Neural-network predictions for materials that may not exist.

- BaFeRhGe2 [No. 119]: ML-r²SCAN bulk modulus 62 GPa
- In0.375Ga0.625As0.375P0.625/In0.6875Al0.3125As0.4375P0.5625 on AlAs0.875Sb0.125(110): ML-HSE06 + spin-orbit coupling (remark: this method failed a lab check) electron barrier from the first layer into the second 0.2 eV
- Ba2Ag2Te3(10-14) slab [No. 166], from the bulk band edges: ML-r²SCAN ionization energy 4.4 eV
- La4IrAg3 [P4/mmm], (102) surface: ML-r²SCAN work function 2.8 eV
- HfGe2 on ZnTe(110): ML-r²SCAN interface energy 0.7 J/m²
- RbV5Cr2O16 [No. 84]: ML-r2SCAN+rVV10 shear modulus 31 GPa
- molybdenum (110) [Im-3m] deposited on zinc monoarsenide (001) [Pbca]: ML-r2SCAN+rVV10 with HSE06 band edges (remark: this method failed a lab check) electron barrier 0.8 eV
- EuBi2O4Br [No. 123]: ML-r²SCAN (remark: without LO-TO splitting) highest zone-center phonon 524 cm⁻¹
- In3SbSe2 [No. 189]: ML-r2SCAN+rVV10 shear modulus 21 GPa
- vanadium aluminum carbide (10-10) [P63/mmc]/manganese dioxide (110) [P42/mnm]: ML-r2SCAN+rVV10 (remark: this method failed a lab check) work of separation 2.6 J/m²
- non-crystalline germanium-tellurium-selenium (51 at.% Ge, 34 at.% Te and 15 at.% Se): ML-r²SCAN (remark: a learned potential made the glass) static dielectric constant 29
- amorphous Ag80W12In8 oxide: ML-r2SCAN+rVV10 (remark: a learned potential made the glass) formation energy -1.0 eV/atom
- VB on InGaP2(001): ML-r2SCAN with HSE06 band edges (remark: this method failed a lab check) electron barrier 0.8 eV
- NdNiSi3 [No. 107]: ML-r²SCAN phonon-limited resistivity at 300 K 18 μΩ cm
- RbK2NaIn4O8 [No. 166]: ML-r²SCAN electronic permittivity 3.6
- NdRu4Sb12 [Im-3], Nd migration by the vacancy mechanism, path: the easiest: ML-r2SCAN on a learned potential's paths migration barrier 3.5 eV
- In (indium) [No. 213], dilute Zn dopant: ML-r²SCAN heat of solution from its element 0.4 eV
- C14H14CuN2O6 [P-1], H vacancy: ML-r2SCAN+rVV10 with HSE06 band edges (remark: further charges may be stable) transition level above valence band (+1/0) 1.0 eV
- BaScO(AsO4) [P21/c], (110) surface: an ML model of the study of adsorption in HSE06+D4 (starting from r2SCAN's structures) adsorption energy of F by HSE06+D4 0.9 eV
- CaHf3O7(001) slab [No. 113], from the bulk band edges: ML-HSE06 ionization energy 6.7 eV
- Zr5FeO3(10-10) slab [No. 193]: ML-RPBE adsorption energy of H by RPBE -0.9 eV
- non-crystalline Sr20.6Si10.5Sc7.6Y3.4O58: an ML model of a learned potential density 4.0 g/cm³
- K3Ge3As2PF18 [No. 2]: ML-HSE06 estimated band gap 5.8 eV
- Cu4GeP8 [Cm], Sn on Ge's site: ML-HSE06 (remark: further charges may be stable) transition level above valence band (+1/0) 0.0 eV